# Machine-learning estimates for materials that may not exist

At the ML-r2SCAN meta-GGA level, Ca2NbRu4Cu3 [P-4m2] shows a ΔEf of 0.00 eV atom⁻¹.
According to ML-r2SCAN meta-GGA, MnRhAg₂ [I4/mmm] has a ΔEf of -0.06 eV atom⁻¹.